Machine-learning estimates, not calculations

Task: estimate the ML-predicted r2SCAN+rVV10 result for tantalum disilicide (0001)/magnesium antimonide (0001) (remark: this method failed a lab check: work of separation).
Answer: W_sep 1.9 J/m^2

Q: What does ML-predicted r2SCAN+rVV10 give for zirconium carbide (100)/Pd3S(001)?
A: The W_sep is 2.5 J/m^2.